Approximate values from a learned model for materials that may not exist (not calculations)

crystalline silver on top of a-SiO2 by ML-r²SCAN (remark: a learned potential made the glass) => unrelaxed work of adhesion 0.1 J/m^2
Co2TcO4(OH)3 (space group P-3m1) by ML-r2SCAN+U => elastic shear modulus 20 GPa
cubic zinc sulfide (100) with a LaMg2 (110) overlayer by ML-r2SCAN+rVV10 with HSE06 band edges (remark: this method failed a lab check) => electron Schottky barrier 1.3 eV
LaRhSe (space group Pnma), (001) surface by ML-r2SCAN+rVV10 => vacuum work function 3.3 eV